ML-r²SCAN+U predicts that CrHfSbO6 (Pm) has a mh of 7 m0.
ML-r²SCAN+rVV10 gives LiAl2AgSe2S2 (R3m) a mh of 1.0 m0.
ML-r²SCAN+rVV10 predicts that LaBiPdS5 (P1) has a mh of 1.0 m0.
ML-r²SCAN+rVV10 gives NaHgAuS2 (P2/c) a mh of 0.8 m0.
ML-r2SCAN meta-GGA predicts that MgZn3Te4 (P-43m) has a mh of 0.6 m0.
ML-r²SCAN+rVV10 predicts that C14H10N2Te (C2/c) has a mh of 5 m0.
ML-r2SCAN meta-GGA gives Mg3CdZn2As4 (P4_2mc) a mh of 0.4 m0.
ML-r2SCAN meta-GGA predicts that WOF3 (P2_12_12_1) has a mh of 5 m0.
ML-r²SCAN+rVV10 gives Cs2ThBr6 (Fm-3m) a mh of 1.8 m0.
ML-r²SCAN+rVV10 predicts that PdHfCl6 (P-31m) has a mh of 7 m0.
ML-r²SCAN+rVV10 gives CuSi2H7N8O4 (R-3m) a mh of 7 m0.
ML-r²SCAN+rVV10 predicts that Ba2Sr2GeCl10 (C2/m) has a mh of 5 m0.
ML-r²SCAN+rVV10, averaged at 300 K gives Ca2RhO5 (Pc) a ⟨mh*⟩ of 11 m0.
ML-r²SCAN+U gives Li6NiF8 (Fm-3m) a mh of 9 m0.
ML-r2SCAN meta-GGA predicts that MgCdSe2 (Cm) has a mh of 1.0 m0.
ML-r²SCAN+rVV10 gives Tl7Rh2S10Cl7O26 (P21) a mh of 12 m0.